Within ML-r²SCAN, a-SiO₂/(Pa,Li)O_x/a-HfO₂ (Pa:Li = 75:25 in the interlayer) (remark: a learned potential made the glass; this method failed a lab check; the HfO2 is largely crystalline) is found to have a ΔV_th of -0.410 V.
MgOsH8 (space group I-4) was studied in ML-G0W0 with spin-orbit coupling, where its estimated band gap equals 5.50 eV.
Within ML-r²SCAN+rVV10 with HSE06 band edges, the Ar(100)/SrSe(100) interface is found to have a hole barrier from the film into the substrate of -6.35 eV.
Ga₂O₃(0001) (corundum type) with a Rh(001) overlayer was studied in ML-r²SCAN+rVV10 with HSE06 band edges, where its n-type barrier height equals 1.87 eV.
A neutral Pt vacancy (VPt) in Ga₁₀PtSr₃O₂₀ (space group C2/m, no. 12) (Pt-rich) was studied in ML-r²SCAN, where its energy of formation equals 5.99 eV.
Within ML-HSE, Gd(SeO3)Cl (space group Pnma) is found to have an estimated band gap of 6.03 eV.
Within ML-r²SCAN+rVV10, non-crystalline Si₀.₄₉Ca₀.₄₃La₀.₀₈O₁.₅₃ (remark: a learned potential made the glass) is found to have a volumetric mass density of 3.15 g/cm3.
Within ML-r²SCAN+U, Pb₂₁Sn₃Cl₄O₁₆F₂₈ (space group R3, no. 146) is found to have an electron effective mass m* of 1.97 m₀.
Rh₇CuMg₄Y₈ (space group P4/mmm, no. 123) was studied in ML-r²SCAN, where its Drude plasma frequency equals 3.51 eV.
Within ML-r²SCAN, Pd₃Zn₅AlTm (space group P1, no. 1) is found to have a formation enthalpy of -0.54 eV atom⁻¹.
Within ML-HSE, ordered Hg₀.₂₅Zn₀.₇₅S (space group Pm, no. 6) is found to have a high-frequency dielectric constant ε_∞ of 5.67.
Within ML-r²SCAN+rVV10, non-crystalline In₈Te₉₂ (remark: a learned potential made the glass) is found to have a ΔE_f of 0.04 eV atom⁻¹.